Values estimated by a neural network (not simulated directly):

a (1 1 0)-oriented Hf1 Ir2 Sc1 Ti2 surface in C2 was studied in an ML model of the study of adsorption in HSE06 (starting from r2SCAN+rVV10's structures), where its HSE06 adsorption energy of H equals -1.10 eV.
the junction between In$_{0.1875}$Al$_{0.0625}$Ga$_{0.75}$Sb and In$_{0.75}$Al$_{0.25}$As$_{0.875}$P$_{0.125}$ grown on AlAs$_{0.4375}$Sb$_{0.5625}$(110) was studied in ML-HSE06 + SOC (remark: this method failed a lab check), where its ΔE$_v$ (first layer relative to the second layer) equals 1.05 eV.
C$_{11}$H$_{11}$NO$_3$ in P$\bar{1}$ was studied in ML-r2SCAN+rVV10, where its hole effective mass equals 8.0 m0.
the junction between BaHf$_{0.75}$Ti$_{0.25}$O$_3$ and PbSn$_{0.25}$Ti$_{0.75}$O$_3$ grown on SrTi$_{0.75}$Ge$_{0.25}$O$_3$(001) was studied in an ML model of a dielectric-dependent hybrid + SOC (remark: this method failed a lab check), where its ΔE$_v$ (first layer relative to the second layer) equals -1.20 eV.